ML estimates for possibly hypothetical materials (not first-principles results).

We ran ML-r²SCAN+U on Cl2 F5 Na5 O10 V6 W1 (#2) and found that its volume is 13.3 Å³/atom.
When Ca1 K2 S4 Te1 (#74) is calculated with ML-r2SCAN, the volume is 26.2 Å³/atom.
When the Sn-Co-Ga compound Sn12Co5Ga (#71) is calculated with ML-r2SCAN, the volume is 20.6 Å³/atom.
We ran ML-r2SCAN on Fe12 Ge1 Ir2 Mg3 Si13 Y4 (#156) and found that its volume is 14.4 Å³/atom.